Surrogate-model predictions

{"compound": "P63/mcm Nb5N6(10-10) on P63/mmc Mg(10-10)", "method": "ML-predicted r2SCAN+rVV10", "work of separation [J m⁻²]": 2.53}